EuPt2AuB (P2/m, no. 10) / ML-PBEsol / bulk resistivity at room temperature 26.4 μΩ·cm
tetragonal In(101)/rhombohedral Cr2O3(0001) stack / ML-r2SCAN+rVV10 (remark: this method failed a lab check) / work of separation per unit area 1.06 J/m^2
Ni2AlSi3 (Pn-3m, no. 224) / ML-r²SCAN / shear modulus G 80 GPa
Sr2MgIn2Ag2Se7 (001) surface (P2_1, no. 4) / ML-r2SCAN+rVV10 / ionization potential 5.65 eV
Lu4AlGaGe4 (10-11) surface (P6_3/mmc, no. 194) / ML-r²SCAN / electron work function 3.77 eV
K0.5Na0.5Ta0.75Nb0.25O3–PbZrO3 heterointerface grown on LaInO3(001) / an ML model of a dielectric-dependent hybrid + SOC (remark: this method failed a lab check) / ΔEc (second layer relative to the first layer) 0.81 eV
YCu2P2 (10-10) surface (P-3m1, no. 164) / ML-r²SCAN / electron work function 4.00 eV
crystalline Mo3Ti/a-ZrO2 / ML-r²SCAN (remark: a learned potential made the glass; this method failed a lab check) / effective workfunction Φ_eff 3.83 eV